Rough figures, taken from calculations and perturbed at random.

Turning to vacancy-mediated F diffusion on the O sublattice in wurtzite BeO (q = +1) (remark: At the highest saddle the closed shell isn't the lowest electronic state), the approximate HSE06 energy barrier for migration within the (0 0 1) plane amounts to 5.2 eV.
According to approximate HSE06, the 3D migration barrier for interstitial He (He_i) diffusion in GaSb (q = 0) equals about 0.41 eV.
In the approximate r²SCAN description of Cu migration by the interstitial mechanism in YF3 (Pnma, orthorhombic, charge +2, unpaired electrons: 1), the Em along [0 1 0] is 1.9 eV.
Based on approximate HSE06, the 3D migration barrier for interstitial vanadium diffusion in zinc-blende BN (q = +2, unpaired electrons: 3) (remark: If the spin changes on the way, to 1 unpaired electrons, the barrier in r2SCAN could be as low as 1.42 eV; If the spin changes on the way, to 1 unpaired electrons, the barrier in HSE06 could be as low as 1.44 eV) is estimated at 1.88 eV.
